# A fitted model's guesses for possibly hypothetical materials (not simulated directly)

Task: estimate the ML-DFT (r2SCAN) result for melt-quenched amorphous silicon calcium oxynitride (Ca/(Si+Ca) = 0.32, N/(N+O) = 0.29) (remark: a learned potential made the glass).
Answer: static relative permittivity εr 8.6

Task: estimate the ML-DFT (r2SCAN) result for the (011) MoFe5Pt3 surface in Imm2.
Answer: surface energy per unit area 2.19 J/m^2

Task: estimate the ML-r2SCAN+U and HSE06 result for CsFeO2 in C2.
Answer: optical permittivity ε_opt 3.44

Task: estimate the ML model of a learned potential result for melt-quenched amorphous Y0.41Al0.32Si0.27O1.635.
Answer: dens. 3.79 g/cc

Q: What does ML-r2SCAN+rVV10 with HSE06 band edges give for antiperovskite K3AuO (110)/monoclinic BiVO4 (010)?
A: The valence-band offset (film minus the substrate) is 2.24 eV.

Task: estimate the ML-DFT (r2SCAN) result for a-SiO2/(Tc,Ti)Ox/a-HfO2 (Tc:Ti = 50:50 in the interlayer) (remark: a learned potential made the glass; this method failed a lab check; the HfO2 is largely crystalline).
Answer: threshold voltage shift -0.215 V

Q: What does ML-r2SCAN+rVV10 give for the tetragonal SnO2 (101)/rock-salt MgO (100) interface (remark: this method failed a lab check)?
A: The work of separation is 1.77 J/m^2.

Q: What does ML-r2SCAN+rVV10 give for melt-quenched amorphous Te0.85Zn0.15O1.85 (remark: a learned potential made the glass)?
A: The tensile modulus is 45.7 GPa.

Task: estimate the ML-r2SCAN+rVV10 result for Ba2Bi4SeS7 in Cm.
Answer: electron effective mass m* 0.31 m₀

Task: estimate the ML-r2SCAN+rVV10 result for the (100) surface of Dy2TeS2 in Pnma (remark: 4f levels left out).
Answer: IP 5.62 eV

Task: estimate the ML-DFT (r2SCAN) result for the (10-2) surface of RbAsSiS4 in P21/c.
Answer: surface energy per unit area 0.13 J/m^2

Q: What does ML-DFT (r2SCAN) give for Cs2NaNi3RhTe6 in R-3m?
A: The heat of formation is -0.61 eV/atom.

Q: What does an ML model of a dielectric-dependent hybrid + spin-orbit coupling give for β-Al0.25In0.5Ga1.25O3/β-In0.5Ga1.5O3 on β-Al0.75In0.25GaO3(−201) (remark: this method failed a lab check)?
A: The valence-band offset (first layer minus the second layer) is 0.05 eV.

Q: What does an ML model of a dielectric-dependent hybrid + spin-orbit coupling give for the β-Al1.5In0.5O3–β-Al0.75In0.5Ga0.75O3 heterointerface on a (001) β-Al0.75Ga1.25O3 substrate (remark: this method failed a lab check)?
A: The valence-band offset (first layer minus the second layer) is -0.37 eV.

Q: What does ML-DFT (r2SCAN) give for La8Hf2Se3S6 in P-62m?
A: The predicted band gap is 0.00 eV.

Task: estimate the ML-r2SCAN with HSE06 band edges result for B on O's site in LaNbO4 in I41/a (remark: further charges may be stable).
Answer: (0/−1) thermodynamic transition level above the valence band edge 3.67 eV

Task: estimate the ML-DFT (r2SCAN) result for Bi2ZnO4 in Cm.
Answer: electron effective mass m* 0.51 m₀

Task: estimate the ML-DFT (r2SCAN) result for the (001) surface of NaGdH2O in Pnma.
Answer: IP 4.50 eV

Q: What does ML-DFT (r2SCAN) give for W4ScFe5 in P4/mmm?
A: The ħω_p is 3.40 eV.

Q: What does ML-r2SCAN+rVV10 give for amorphous Si14S29Ge8Se49 (remark: a learned potential made the glass)?
A: The dens. is 3.17 g/cc.

Task: estimate the ML-DFT (r2SCAN) result for Ba3Pu3ZrN3O8 in Cm.
Answer: predicted band gap 0.66 eV

Task: estimate the ML-hybrid DFT (HSE06) result for the C_P defect in chalcopyrite BeGeP2 (remark: further charges may be stable).
Answer: (0/−1) thermodynamic transition level above the valence band edge 0.05 eV

Q: What does ML-r2SCAN+rVV10 with HSE06 band edges give for the body-centered tetragonal In (001)/cubic SrO (100) contact, fit 2 (remark: this method failed a lab check)?
A: The Ec − EF at the interface is 1.81 eV.

Q: What does ML-DFT (r2SCAN) give for Sc2Cu3 in Fdd2?
A: The modulus of rigidity is 25.7 GPa.